About these data: all values are estimated by a machine-learned model of the named method and are neither calculated nor measured. Some random noise has been added.

We report the ML-HSE06 association energy (energy released on pairing, with all species neutral) for the nearest-neighbour pair of a single Mo vacancy and the P_Mo substitutional defect in monolayer MoTe2 as 1.2 eV.
The pairing energy (isolated neutral defects minus neutral pair, positive if bound) for a single vanadium adatom as a nearest neighbour of an adsorbed Cl atom in monolayer MoTe2, according to ML-HSE06, is about 1.17 eV.
Based on ML-HSE06, the defect-defect binding energy for the nearest-neighbour configuration of the Sc_i defect and a single Fe atom replacing In in In0.5Ga0.5As, with In and Ga in alternate (001) planes (the real alloy is mostly random) (remark: all defects neutral) is estimated at 1.19 eV.
Note on one Li atom in an interstitial position in the first coordination shell of an interstitial Al atom in AlN (P63mc): neutral complex binding energy with ML-HSE06 is about 0.50 eV.
The table lists the ML-HSE06 binding energy (neutral pair relative to its separate neutral parts, positive if bound) for the 1NN complex of interstitial Ag with a single Si atom replacing As in GaAs as 1.4 eV.
The binding energy (neutral pair relative to its separate neutral parts, positive if bound) that ML-HSE06 assigns to a single B interstitial and substitutional C on the Zn site side by side in ZnTe (F-43m) is about 3.5 eV.
For reference, the ML-HSE06 pairing energy (isolated neutral defects minus neutral pair, positive if bound) for the first-neighbour pair formed by Sb substituting for C and a single Zr atom replacing C in diamond is 0.49 eV.
Property: binding energy (energy released when two neutral defects form a neutral pair); system: the nearest-neighbour pair of Mg on the Al sublattice and the Hf interstitial in zinc-blende AlAs; ML-HSE06 value: 2.23 eV.
When a defect pair in AlAs with an interstitial Mn atom next to P on the As sublattice is treated with ML-HSE06, the binding energy (neutral pair relative to its separate neutral parts, positive if bound) is 0.6 eV.
